Surrogate-model predictions

[surrogate r²SCAN] zinc-blende GaP, diffusion of interstitial Ge, q=+4: migration barrier = 1.76 eV
[ML-r²SCAN] 3C-CSi, migration of the I_{Si}–V_{Si} pair, q=-1: migration barrier = 4.5 eV
[ML-estimated r²SCAN] fcc Pt, diffusion of interstitial He: migration barrier = 0.46 eV
[ML-predicted HSE] tetragonal O3SrTi, diffusion of interstitial Bi, q=+3: migration barrier = 1.52 eV
[estimated r²SCAN] diamond-cubic Ge, diffusion of interstitial Ga, q=-1: migration barrier = 0.7 eV
[estimated HSE] zinc-blende AsGa, diffusion of interstitial Al, q=-1: migration barrier = 1.08 eV
[ML-estimated r²SCAN] rutile O2Sn, diffusion of interstitial N, q=-3: migration barrier = 1.47 eV
[surrogate r²SCAN] BeO in P63mc, S migration by the vacancy mechanism, wurtzite, on O's site, paired with a vacancy of O, charge +2: migration barrier = 2.62 eV
[ML-r²SCAN] hexagonal La2O3, diffusion of interstitial Cu, q=0: migration barrier = 0.51 eV
[estimated r²SCAN] wurtzite OZn, migration of the N_{O}–V_{O} pair, q=-1: migration barrier = 2.71 eV
[ML-predicted r²SCAN] zinc-blende AlAs, diffusion of interstitial Zr, q=+2: migration barrier = 1.83 eV
[surrogate r²SCAN] cuprite Cu2O, diffusion of interstitial Cr, q=0: migration barrier = 0.57 eV
[ML-predicted HSE] wurtzite AlN, diffusion of interstitial Ar, q=0: migration barrier = 1.07 eV
[ML-predicted r²SCAN] bixbyite O3Sc2, migration of the S_{O}–V_{O} pair, q=0: migration barrier = 3.06 eV
[estimated HSE] zinc-blende AsB, migration of the Ti_{B}–V_{B} pair, q=+1: migration barrier = 3.86 eV
[ML-estimated r²SCAN] tetragonal O2Zr, diffusion of interstitial Ag, q=+2: migration barrier = 1.91 eV